| compound | space group | theory | electronic contribution to the dielectric constant from r2SCAN |
|---|---|---|---|
| NiH27C24S4N5O9 | P-1 | ML-r²SCAN | 3.14 |
| In2GaN3 | Cm | ML-r²SCAN | 7.60 |